Within ML-r²SCAN+rVV10, amorphous In40Zn31Ga29 oxide (remark: a learned potential made the glass) is found to have a formation energy of -1.78 eV/atom. Within ML-DFT-r2SCAN, amorphous Fe86B11P3 (remark: a learned potential made the glass) is found to have a formation energy of 0.05 eV/atom. Within ML-r²SCAN+rVV10, non-crystalline Ta₀.₃₆C₀.₂₃N₀.₁₆H₀.₂₅ (2.171 g/cm3) (remark: a learned potential made the glass) is found to have a formation energy of -0.48 eV/atom. Within ML-r²SCAN+rVV10, non-crystalline Si–C–N (79 at.% Si, 10 at.% C and 11 at.% N, 2.435 g/cm3) (remark: a learned potential made the glass) is found to have a formation energy of 0.08 eV/atom.